Estimates, from a fitted model

Columns: ML-estimated fundamental gap [eV]; ML-estimated thermal conductivity [W m⁻¹ K⁻¹]; ML-estimated linear expansion coefficient [10⁻⁶ K⁻¹]; ML-estimated mean atomic volume [Å³]
KSiP2S6 3.45, 1.35, 21.2, 23.9
HfRbAsS5 2.17, 1.00, 18.9, 26.1
AgIn3Rb2Se6 1.71, 0.59, 18.6, 31.0
Pr3WO6Br3 3.27, 1.28, 13.4, 16.91
K3As7 1.50, 1.13, 32.6, 31.5
Na3SbO3 (P2_1/c, #14) 3.61, 2.01, 23.5, 15.64
K1.2TiTl0.8Cu2S4 1.85, 0.86, 17.7, 22.5
CdS0.32Te0.68 1.50, 2.20, 5.0, 30.5
FeEr2Se4 1.21, 1.58, 8.7, 25.1
PtY2La6K2O15 2.93, 1.54, 10.9, 15.70
Zn0.86Mg0.14Te 2.41, 4.26, 7.9, 28.8
Gd0.91Pr0.09H3O3 (P6_3/m, #176) 5.68, 2.64, 15.5, 9.11
Na0.98Cs0.02CdP 1.11, 2.09, 24.0, 22.0
Bi4Cs3F21Tb10 1.54, 1.57, 17.4, 19.40
CsSc2Ag3Te5 0.83, 0.53, 19.1, 29.3
LiTa3Bi3.3B0.7O12 3.52, 1.25, 7.8, 13.11
Gd1.99Ce0.01O2S 4.63, 5.9, 10.3, 17.20
KGeAuS6Hg3 2.19, 0.437, 17.1, 24.7
Cr2Co0.78Ni0.22O4 2.71, 7.0, 7.8, 10.31
MoSnLi2O6 3.31, 3.20, 16.0, 10.64
K3DyGe2O7 4.87, 1.87, 12.3, 16.51
Fe4Si3O12 2.36, 7.2, 6.4, 10.70
P2O3.75S1.25 5.73, 3.96, 20.1, 17.15
Cu2GeTe2.4O0.6 0.41, 1.26, 11.4, 23.3
Mg2La2S2O3 3.94, 3.49, 11.7, 16.82
Sn3LiP3 1.25, 3.10, 12.5, 23.4
Mg4GeS6 3.44, 2.12, 11.3, 20.3
Tl1.3Cu0.7GeS3 1.76, 0.58, 13.4, 23.6
Sr0.0862Ba1.6378H2.447Cl 3.28, 1.72, 19.8, 21.1
BaMo0.8W0.2O4 4.23, 2.99, 11.6, 16.46
Cu0.192ErSbPd0.768 0.24, 1.83, 11.8, 22.5
Cs2Se 3.26, 0.78, 34.9, 44.1